Estimated by a model fitted to DFT

2H-WS2 (space group P63/mmc), C_S-Zn_W pair by surrogate HSE06 (remark: shallow levels aren't counted) => thermodynamic -2/-3 level above the valence band 1.38 eV
wurtzite AlN (space group P63mc), Be_Al-Fe_Al complex by estimated HSE06 (remark: shallow levels aren't counted) => CBM-referenced depth of ε(-1/-2) 1.66 eV
CaF2 (space group Fm-3m), As migration by the interstitial mechanism, fluorite-type, charge -1 by estimated r2SCAN => energy barrier for diffusion (excluding formation) 0.69 eV
monoclinic HfO2 (space group P21/c), I on O's site next to Zr on Hf's site by estimated HSE06 => energy released by the reaction I_O(+1) + Zr_Hf(0) → I_O–Zr_Hf(+1) 0.12 eV
wurtzite GaN (space group P63mc), La on Ga's site next to Li on Ga's site by ML-predicted HSE06 => defect-pair binding energy for La_Ga(0) + Li_Ga(-1) → La_Ga–Li_Ga(-1) 0.63 eV
hafnon (HfSiO4), C on Hf's site next to P on O's site by ML-estimated HSE06 => neutral binding energy 2.84 eV
monoclinic ZrO2, complex of Sc on the Zr site and a Zn_Zr substitution by estimated HSE06 (remark: shallow levels aren't counted) => energy of the 0/-1 transition above the valence band top 0.98 eV
rutile TiO2, 1NN complex of a vacancy on the Ti sublattice with a single B atom replacing Ti by ML-estimated HSE06 (remark: shallow levels aren't counted) => transition level above valence band (0/-1) 0.7 eV
Sc2O3 (space group Ia-3), interstitial S diffusion, bixbyite, charge 0 by ML-predicted r2SCAN => activation energy for migration 1.39 eV
silicon, Sn on Si's site next to interstitial Mn by ML-estimated HSE06 (remark: shallow levels aren't counted) => ε(+2/+1) measured down from the conduction band edge 0.8 eV
bixbyite Y2O3, As_O-Se_O complex by ML-estimated HSE06 => fixed-charge binding energy (q = +5) 0.98 eV
4H-SiC, substitutional aluminum on the carbon sublattice next to tungsten at a silicon site by ML-estimated HSE06 => complex binding energy for total charge +1 2.04 eV
litharge-type SnO, I-on-O substitution directly beside substitutional Mg on the Sn site by ML-estimated HSE06 => fixed-charge binding energy for I_O(+1) + Mg_Sn(0) → I_O–Mg_Sn(+1) 0.47 eV
alpha-quartz GeO2 (space group P3121), Si on Ge's site next to Ta on Ge's site by ML-estimated HSE06 => binding energy at E_F = the conduction band's bottom 0.11 eV
Ge, P_int with charge -1, diamond-cubic by ML-r2SCAN => migration barrier 0.6 eV
Hf0.5Zr0.5O2 in hafnia's polar orthorhombic form, with Hf and Zr in alternate (001) planes, Se in place of one O atom paired with a H interstitial by surrogate HSE06 (remark: shallow levels aren't counted) => transition level above valence band (-1/-3) 5.47 eV
periclase (MgO), Zn in place of one Mg atom paired with interstitial H by surrogate HSE06 => complex binding energy, Zn_Mg(0) + H_i(-1) → Zn_Mg–H_i(-1) 0.44 eV
bulk hexagonal BN, F_N-Zr_B complex by ML-predicted HSE06 => binding energy associated with F_N(-1) + Zr_B(-1) → F_N–Zr_B(-2) 3.46 eV
cuprite Cu2O, Ag on Cu's site next to Na on Cu's site by ML-HSE06 => binding energy (Fermi level at the valence band's top) 0.11 eV
zinc-blende AlAs (space group F-43m), first-neighbour pair formed by substitutional Na on the Al site and the Ca_Al substitutional defect by estimated HSE06 (remark: shallow levels aren't counted) => transition level for +1/0 relative to the VBM 0.16 eV
GaP, Ge atom at an interstitial site in the -2 charge state, zinc-blende by surrogate HSE06 => activation energy for migration 1.05 eV
zinc-blende SiGe, C_Ge substitutional defect and one In atom in place of a host Si atom on neighbouring sites, an ordered alloy by ML-HSE06 => binding energy for all-neutral constituents 0.6 eV
zinc-blende ZnTe, Cl occupying one Te site in the first coordination shell of the F_i defect by ML-HSE06 (remark: shallow levels aren't counted) => ε(0/-2) above the valence band maximum 2.14 eV
α-Al2O3, Be on Al's site next to P on Al's site by ML-estimated HSE06 => defect-pair binding energy for Be_Al(+1) + P_Al(+2) → Be_Al–P_Al(+3) -0.15 eV
β-Ga2O3, nearest-neighbour configuration of the Na-on-Ga substitution and an extra O atom between lattice sites by estimated HSE06 => energy released by the reaction Na_Ga(-2) + O_i(+1) → Na_Ga–O_i(-1) 1.72 eV
C, C-site Zn with an adjacent C vacancy carrying total charge +2, diamond-cubic by ML-estimated r2SCAN => kinetic barrier to long-range diffusion 7.72 eV
bulk 2H-MoS2, Cl on S's site next to Ga on Mo's site by ML-estimated HSE06 => binding energy of the neutral pair 1.77 eV
sinoite (Si2N2O), nearest-neighbor pair of a N atom occupying an O site and substitutional Cd on the Si sublattice by surrogate HSE06 => fixed-charge binding energy for Cd_Si(+1) + N_O(0) → Cd_Si–N_O(+1) 2.2 eV
rutile SnO2, Hf-on-Sn substitution next to the F_O substitutional defect by ML-HSE06 => pair binding energy at total charge +1 0.15 eV
SiO2, Sr interstitial, q = +2, α-quartz by ML-predicted r2SCAN => migration energy 0.4 eV